| formula | space group | functional | visible light transmission (VLT) through a 10 nm film [%] |
|---|---|---|---|
| tetragonal Ru₂CuBi₄ | P4̄m2, #115 | ML-r2SCAN+rVV10 | 22.0 |
| tetragonal Sr₂IrGa₇ | P4̄m2, #115 | ML-DFT-r2SCAN | 19.2 |
| monoclinic Pd₁₃Al₅ | C2/m, #12 | ML-DFT-r2SCAN | 24.6 |
| cubic ScTi₄In₃Ga₅Cu | F4̄3m, #216 | ML-DFT-r2SCAN | 23.1 |
| cubic BaLaMg₂ | Fm3̄m, #225 | ML-DFT-r2SCAN | 33.0 |
| NiAu2Zn4 | I4/mmm | ML-DFT-r2SCAN | 34.8 |
| rhombohedral Zr₂AsC | R3m, #160 | ML-DFT-r2SCAN | 28.8 |
| tetragonal La₆ErMg₃CoSn₁₀Pt₁₂ | P4̄m2, #115 | ML-DFT-r2SCAN | 31.8 |
| tetragonal Ni₂WGa | P4̄2m, #111 | ML-DFT-r2SCAN | 21.9 |
| tetragonal Be₅Pd₃ | P4₂/mmc, #131 | ML-DFT-r2SCAN | 34.1 |
| orthorhombic BaAuGa₃ | Cmcm, #63 | ML-DFT-r2SCAN | 30.6 |
| Ca6Hf5ScZn3Pb3N7 | P21/m | ML-r2SCAN+rVV10 | 35.9 |
| tetragonal AlAg₂P₁₅Pd₅₀Pt₂ | P4/mmm, #123 | ML-DFT-r2SCAN | 25.8 |
| tetragonal ZrZnAg₃Au | P4/mmm, #123 | ML-DFT-r2SCAN | 33.5 |
| monoclinic Mg₆DySe₅ | C2/m, #12 | ML-r2SCAN+rVV10 | 65.9 |
| monoclinic MoCrCoSi | P2₁/m, #11 | ML-DFT-r2SCAN | 14.0 |
| tetragonal LaAuBN | P4/nmm, #129 | ML-DFT-r2SCAN | 62.0 |
| SrPtSn2 | Cmcm | ML-DFT-r2SCAN | 31.5 |
| ZrGa2Zn3 | P4/mmm | ML-DFT-r2SCAN | 16.3 |
| NaCl-type cerium phosphide | - | ML-DFT-r2SCAN | 39.8 |
| hexagonal WTc₃C₂ | P6̄m2, #187 | ML-DFT-r2SCAN | 15.6 |
| Cu3Ga2 | P4/mmm | ML-DFT-r2SCAN | 20.8 |
| Pd2GeSn | P21/c | ML-DFT-r2SCAN | 20.6 |
| La2Au4Zn | C2/m | ML-DFT-r2SCAN | 30.4 |